Formula	Space group	System	Functional	Remark	Result
CaGeN2(001) (I-42d) covered by NbN(10-10) (P-6m2)	-	-	ML-r²SCAN+rVV10 with HSE06 band edges	this method failed a lab check	n-type Schottky barrier height 2.52 eV
Li2Hf3Bi3Ir	F-43m, #216	-	ML-r2SCAN	-	ΔHf -0.44 eV atom⁻¹
La3LuO6	R-3, #148	Lu monovacancy	ML-r²SCAN with HSE06 band edges	further charges may be stable	donor level (+/0) above Ev 1.00 eV
Y2ZnIn3	P3m1, #156	-	ML-r2SCAN	-	bulk elastic modulus 66 GPa
In16Se56S11Te17 glass	-	-	ML-r²SCAN+rVV10	a learned potential made the glass	mass density ρm 4.91 g/cc
SrCaSi	Pnma, #62	-	ML-r2SCAN	-	optical dielectric constant calculated with r2SCAN 12.4
TlVW2Se6	P-62m, #189	temperature: 300	ML-r²SCAN+rVV10	-	mean κ_lat at 300 K with no phonon–isotope scattering (r2SCAN phonon BTE) 4.8 W/mK
Be2V(PO4)2	P-3c1, #165	-	ML-r²SCAN+U	-	predicted energy band gap 3.48 eV
Ta5Au	Cmmm, #65	-	ML-r2SCAN	-	predicted energy band gap 0.00 eV
Y3V2Ga7(11-20)	R-3m, #166	-	ML-r2SCAN	-	E_surf 1.38 J/m^2
PdTe2–ML GaS interface	-	-	ML-r²SCAN+rVV10 with HSE06 band edges	this method failed a lab check	n-type Schottky barrier height 1.12 eV
Fe5GaGe2	I4/mmm	-	ML-r2SCAN	-	unscreened plasma frequency 4.00 eV
amorphous As57Al32Y11 oxynitride with 14% N	-	-	ML-r2SCAN	a learned potential made the glass	E_form -2.28 eV atom⁻¹
InBiSb2SeO3	P1, #1	-	ML-r²SCAN+rVV10	-	mean κ_lat at 300 K with no phonon–isotope scattering (r2SCAN phonon BTE) 1.42 W/mK
C12H14O2	P-1, #2	-	ML-r2SCAN	without LO-TO splitting	highest-frequency Γ mode without LO–TO splitting 3213 cm-1
34.1Y2O3-48.5TiO2-17.4Ta2O5 glass (mol%)	-	-	ML-r2SCAN	a learned potential made the glass	E_form -3.21 eV atom⁻¹
C12H11HgI2N3O2	P-1, #2	-	ML-r²SCAN+rVV10	-	electron band mass 4.4 m_e
Sr4AlPO8	Cmmm, #65	-	ML-HSE06	-	optical permittivity ε_opt 3.37
MnFeSi	Pnma, #62	neutral Fe monovacancy, Fe-rich	ML-r2SCAN	-	E_form 1.64 eV
Zr2V3Rh	R-3m, #166	Rh and V on each other's sites, charge: 0	ML-r2SCAN	-	formation energy of a close antisite pair 0.69 eV
Co2Si/In2AsP(110) metal-semiconductor junction	-	-	ML-r²SCAN with HSE06 band edges	this method failed a lab check	n-type Schottky barrier height -0.19 eV
BaSrMnSe3(100)	Pnma, #62	-	ML-r2SCAN	-	valence band maximum below the vacuum level 4.50 eV
K2CaH3F	Immm, #71	-	ML-r2SCAN	-	shear elastic modulus 15.1 GPa
MgSc2SiC	P42/mmc, #131	-	ML-r2SCAN	-	electrical resistivity at 300 K 39.4 μΩ cm